Output of a DFT surrogate for real and hypothetical materials:

Crystal, Theory, Remark, Band offset VBM(AlAs0.6875Sb0.3125) − VBM(In0.125Al0.5625Ga0.3125As0.625P0.375) [eV]
"interface of AlSb0.3125As0.6875 with In0.125Al0.5625Ga0.3125As0.625P0.375, pseudomorphic on GaAs(001)", ML-HSE06 + SOC, this method failed a lab check, 0.52